ML-r2SCAN with HSE06 band edges gives a substitutional tin impurity at the indium site (Sn_{In}) in Ti₂In₂O₇ (C2/m, No. 12) (in the growth that favours it most) (remark: further charges may be stable) a formation energy at the VBM for charge state 0 of 1.02 eV.

ML-r2SCAN with HSE06 band edges predicts that interstitial oxygen (Oᵢ) in SnPo₃O₈ (Immm, No. 71) (in the growth that favours it most) (remark: further charges may be stable) has a formation energy at the VBM for charge state 0 of 2.31 eV.

ML-r2SCAN with HSE06 band edges predicts that a substitutional chlorine impurity at the oxygen site (Cl_{O}) in In₂Sr₂O₅ (C2/m, No. 12) (in the growth that favours it most) (remark: further charges may be stable) has a formation energy at the VBM for charge state 0 of 2.48 eV.

ML-r2SCAN+rVV10 with HSE06 band edges predicts that a vacant selenium site (Va_{Se}) in ordered AgAlS₁.₅Se₀.₅ (C2, No. 5) (in the growth that favours it most) (remark: further charges may be stable) has a formation energy at the VBM for charge state 0 of 2.13 eV.

ML-r2SCAN with HSE06 band edges predicts that a substitutional tin impurity at the bismuth site (Sn_{Bi}) in Ga₅Bi₃O₁₂ (Ia3̄d, No. 230) (in the growth that favours it most) (remark: further charges may be stable) has a formation energy at the VBM for charge state 0 of 2.27 eV.

ML-r2SCAN+rVV10 with HSE06 band edges gives a substitutional dysprosium impurity at the lanthanum site (Dy_{La}) in LaBr₃ (P6₃/m, No. 176) (in the growth that favours it most) (remark: further charges may be stable) a formation energy at the VBM for charge state 0 of 0.27 eV.

ML-r2SCAN+rVV10 with HSE06 band edges gives a substitutional nitrogen impurity at the oxygen site (N_{O}) in Sn₄Sr₄O₁₁ (P1, No. 1) (in the growth that favours it most) (remark: further charges may be stable) a formation energy at the VBM for charge state 0 of 2.63 eV.

ML-r2SCAN with HSE06 band edges gives antisite copper on the barium sublattice (Cu_{Ba}) in Cu₂BaO₃ (I4₁/amd, No. 141) (in the growth that favours it most) (remark: further charges may be stable) a formation energy at the VBM for charge state 0 of 1.97 eV.

ML-r2SCAN+rVV10 with HSE06 band edges predicts that a substitutional potassium impurity at the barium site (K_{Ba}) in Cu₂BaGeSe₄ (P3₁21, No. 152) (in the growth that favours it most) (remark: further charges may be stable) has a formation energy at the VBM for charge state 0 of 0.74 eV.

ML-r2SCAN with HSE06 band edges gives W on Hf's site in Hf3TiO8 (I-42m) (in the growth that favours it most) (remark: further charges may be stable) a formation energy at the VBM for charge state 0 of 1.78 eV.

ML-r2SCAN+rVV10 with HSE06 band edges gives a vacant tellurium site (Va_{Te}) in Mg₃Ca₃Ge₄Te₄ (P3̄m1, No. 164) (in the growth that favours it most) (remark: further charges may be stable) a formation energy at the VBM for charge state 0 of 1.94 eV.

ML-r2SCAN+rVV10 with HSE06 band edges predicts that a substitutional silicon impurity at the gallium site (Si_{Ga}) in Rh₃Ag₂FeGa₄Li₆Se₁₆ (I4̄, No. 82) (in the growth that favours it most) (remark: further charges may be stable) has a formation energy at the VBM for charge state 0 of 1.09 eV.

ML-r2SCAN with HSE06 band edges gives a substitutional promethium impurity at the gallium site (Pm_{Ga}) in AlGa₂N₃ (Imm2, No. 44) (in the growth that favours it most) (remark: further charges may be stable) a formation energy at the VBM for charge state 0 of 2.57 eV.

ML-r2SCAN with HSE06 band edges gives a vacant phosphorus site (Va_{P}) in RuSi₄P₄ (P1, No. 1) (in the growth that favours it most) (remark: further charges may be stable) a formation energy at the VBM for charge state 0 of 2.79 eV.

ML-r2SCAN+rVV10 with HSE06 band edges predicts that a vacant selenium site (Va_{Se}) in SnCdAg₂Se₃S (Cm, No. 8) (in the growth that favours it most) (remark: further charges may be stable) has a formation energy at the VBM for charge state 0 of 1.43 eV.

ML-r2SCAN+rVV10 with HSE06 band edges predicts that antisite antimony on the gallium sublattice (Sb_{Ga}) in ordered GaAs₀.₅Sb₀.₅ (P4̄m2, No. 115) (in the growth that favours it most) (remark: further charges may be stable) has a formation energy at the VBM for charge state 0 of 1.77 eV.

ML-r2SCAN with HSE06 band edges gives a substitutional phosphorus impurity at the nitrogen site (P_{N}) in zincblende YN (in the growth that favours it most) (remark: further charges may be stable) a formation energy at the VBM for charge state 0 of 1.53 eV.

ML-r2SCAN+rVV10 with HSE06 band edges gives P on Si's site in SiS2 (P21/c) (in the growth that favours it most) (remark: further charges may be stable) a formation energy at the VBM for charge state 0 of 1.18 eV.

ML-r2SCAN+rVV10 with HSE06 band edges predicts that a substitutional nitrogen impurity at the tellurium site (N_{Te}) in Ag₂GeTe₂S (Cmc2₁, No. 36) (in the growth that favours it most) (remark: further charges may be stable) has a formation energy at the VBM for charge state 0 of 3.33 eV.

ML-r2SCAN+rVV10 with HSE06 band edges gives a substitutional tantalum impurity at the tungsten site (Ta_{W}) in ordered W₀.₅Mo₀.₅Se₂ (Cmm2, No. 35) (in the growth that favours it most) (remark: further charges may be stable) a formation energy at the VBM for charge state 0 of 0.20 eV.

ML-r2SCAN with HSE06 band edges predicts that a substitutional sulfur impurity at the bismuth site (S_{Bi}) in beta-NbBiO₄ (in the growth that favours it most) (remark: further charges may be stable) has a formation energy at the VBM for charge state 0 of 2.34 eV.

ML-r2SCAN+rVV10 with HSE06 band edges predicts that a substitutional iodine impurity at the selenium site (I_{Se}) in MgCa₃Se₄ (I2₁2₁2₁, No. 24) (in the growth that favours it most) (remark: further charges may be stable) has a formation energy at the VBM for charge state 0 of 1.27 eV.

ML-r2SCAN with HSE06 band edges predicts that a substitutional bismuth impurity at the calcium site (Bi_{Ca}) in WMgCa₂O₆ (P2₁/c, No. 14) (in the growth that favours it most) (remark: further charges may be stable) has a formation energy at the VBM for charge state 0 of 1.04 eV.

ML-r2SCAN with HSE06 band edges predicts that antisite chlorine on the tellurium sublattice (Cl_{Te}) in Sr₂TeCl₂ (I4/mmm, No. 139) (in the growth that favours it most) (remark: further charges may be stable) has a formation energy at the VBM for charge state 0 of 0.79 eV.

ML-r2SCAN with HSE06 band edges predicts that a vacant selenium site (Va_{Se}) in Cu₂BaSe₂ (Pnma, No. 62) (in the growth that favours it most) (remark: further charges may be stable) has a formation energy at the VBM for charge state 0 of 2.69 eV.

ML-r2SCAN with HSE06 band edges predicts that a substitutional nickel impurity at the gallium site (Ni_{Ga}) in GaLaO₃ (R3̄c, No. 167) (in the growth that favours it most) (remark: further charges may be stable) has a formation energy at the VBM for charge state 0 of 0.63 eV.

ML-r2SCAN+rVV10 with HSE06 band edges predicts that a substitutional nitrogen impurity at the selenium site (N_{Se}) in BeCd₃Se₄ (P4̄3m, No. 215) (in the growth that favours it most) (remark: further charges may be stable) has a formation energy at the VBM for charge state 0 of 3.85 eV.

ML-r2SCAN+rVV10 with HSE06 band edges predicts that interstitial sulfur (Sᵢ) in PbSeS (P2₁/c, No. 14) (in the growth that favours it most) (remark: further charges may be stable) has a formation energy at the VBM for charge state 0 of 0.77 eV.

ML-r2SCAN with HSE06 band edges gives a substitutional strontium impurity at the barium site (Sr_{Ba}) in BaSb₂O₆ (P3̄1m, No. 162) (in the growth that favours it most) (remark: further charges may be stable) a formation energy at the VBM for charge state 0 of 0.22 eV.

ML-r2SCAN+rVV10 with HSE06 band edges gives a substitutional carbon impurity at the tellurium site (C_{Te}) in GaSiTe (R3̄m, No. 166) (in the growth that favours it most) (remark: further charges may be stable) a formation energy at the VBM for charge state 0 of 3.17 eV.

ML-r2SCAN with HSE06 band edges gives a substitutional lanthanum impurity at the calcium site (La_{Ca}) in VCaO₃ (R3̄, No. 148) (in the growth that favours it most) (remark: further charges may be stable) a formation energy at the VBM for charge state 0 of 0.77 eV.

ML-r2SCAN+rVV10 with HSE06 band edges gives Pm on Cd's site in Mg2Cd2TeSe3 (C2) (in the growth that favours it most) (remark: further charges may be stable) a formation energy at the VBM for charge state 0 of 2.03 eV.